Neural-network predictions for possibly hypothetical materials (not simulated directly)

## amorphous In0.35Si0.3Sn0.21Hf0.14O1.825
ML-r²SCAN with HSE06's shift results
remark: a learned potential made the glass; this method failed a lab check
predicted E_g (Tauc): 3.49 eV

## rubidium calcium bromide Rb4Ca3Br10 (#139)
ML-r²SCAN+rVV10 results
hole eff. mass: 4.7 m0

## monolayer α-In2Se3 (tetrahedral In down) supported on IrTe2
ML-r²SCAN+rVV10 results
unrelaxed work of adhesion: 0.28 J/m2

## yttrium aluminum germanide YAlGe (#186), (11-20) surface plane
ML-RPBE results
*CH3 adsorption energy ΔE from RPBE: 0.38 eV

## Cs5KTi2Al2O10 (#166), calculated at 300 K
ML-r2SCAN meta-GGA results
lattice contribution to thermal conductivity in the isotopically pure limit: 1.05 W m⁻¹ K⁻¹

## Mg0.8125Cd0.1875S/ZnS0.3125Se0.5625Te0.125 heterojunction, (110) orientation, at the in-plane lattice constant of GaAs
ML-HSE06 + spin-orbit coupling results
remark: this method failed a lab check
ΔE_c (ZnS0.3125Se0.5625Te0.125 relative to Cd0.1875Mg0.8125S): -0.27 eV

## monolayer GeS supported on Ni(111)
ML-r²SCAN+rVV10 results
unrelaxed work of adhesion: 2.14 J/m2

## Mg2Er–Si(111) interface
ML-r2SCAN meta-GGA results
interface energy per unit area: -0.14 J/m2

## AlBr3F6 (#15), (11-1) surface plane
ML-r²SCAN+rVV10 results
γ_surf: 0.24 J/m2

## amorphous Zr0.61Lu0.39OxNy (N/(N+O) = 0.22)
ML-r²SCAN+rVV10 results
remark: a learned potential made the glass
energy of formation: -3.25 eV/atom

## YbGeN2 (I-42d), Co on N's site
ML-r²SCAN with HSE06 band edges results
remark: further charges may be stable
acceptor ionization energy (0/−): 1.14 eV

## strontium magnesium iridium oxide SrMg5Ir2O8 (#100)
ML-r2SCAN meta-GGA results
enthalpy of formation: -2.30 eV/atom

## HfSiPdO4 (#166)
ML-r²SCANh results
remark: without LO-TO splitting
maximum zone-center phonon frequency (no LO-TO splitting): 999 cm^-1

## calcium yttrium copper oxide Ca5Y3Cu8O16 (#123)
ML-r2SCAN meta-GGA results
enthalpy of formation: -2.18 eV/atom

## Ge9H13ClO4 (#4)
ML-r²SCAN+rVV10 results
effective mass of electrons: 1.92 m0

## Sr2SeCl2 (#164)
ML-r2SCAN meta-GGA results
hole eff. mass: 1.75 m0

## a-Ti0.6Si0.4O2/Si
ML-r²SCAN with hybrid band edges results
remark: a learned potential made the glass; this method failed a lab check
electron injection barrier: 0.71 eV

## barium strontium titanium fluoride BaSrTiF6 (#14)
ML-r²SCAN+U and HSE06 results
low-frequency dielectric constant: 8.9

## GeCuAs (#189)
ML-r2SCAN meta-GGA results
K_0: 85 GPa

## Sr-terminated SrZrO3(010)/Pb(111) interface
ML-r²SCAN+rVV10 results
remark: this method failed a lab check
work of separation: 0.53 J/m2

## Ta2FeN3O14 (#14)
ML-r²SCAN+rVV10 results
hole eff. mass: 16.3 m0

## amorphous Se91Zr9 oxide
ML-r²SCAN with HSE06's shift results
remark: a learned potential made the glass; this method failed a lab check
predicted E_g (Tauc): 4.33 eV

## BaK2Cu2Sc2O5S2 (#139)
ML-r2SCAN meta-GGA results
enthalpy of formation: -2.26 eV/atom

## hexagonal Ti(10-11)/cubic LaN(100)
ML-r²SCAN+rVV10 with HSE06 band edges results
remark: this method failed a lab check
n-type Schottky barrier height: -0.51 eV

## calcium yttrium gallium oxide CaYGa3O7 (#4), sulfur replacing oxygen
ML-HSE06 hybrid DFT results
remark: further charges may be stable
(+/0) charge transition level above the VBM: 1.47 eV

## Nb3Ir–BP(110) interface
ML-r²SCAN with HSE06 band edges results
remark: this method failed a lab check
n-type Schottky barrier height: 1.23 eV

## intermetallic La2Tb4Zn45Pd6 (#65), (010) surface plane
ML-r2SCAN meta-GGA results
vacuum work function: 3.98 eV

## amorphous Ti0.41Nb0.4Si0.19O2.2
ML-r2SCAN meta-GGA results
remark: a learned potential made the glass
ε_s: 18.9

## Sn7SiO16 (#198)
ML-r2SCAN meta-GGA results
K_0: 183 GPa

## zirconium tantalum niobium boride ZrTa3Nb2B8 (#51), (012) surface plane
ML-r2SCAN meta-GGA results
γ_surf: 3.08 J/m2

## Ca2AlGeAs (#11), (10-1) surface plane
ML-r2SCAN meta-GGA results
ionisation energy: 3.41 eV

## GaAs0.3125P0.5625Sb0.125/Ge heterojunction, (001) orientation, at the in-plane lattice constant of Si0.5Ge0.5
ML-HSE06 + spin-orbit coupling results
remark: this method failed a lab check
ΔE_c (Ge relative to GaAs0.3125P0.5625Sb0.125): -0.14 eV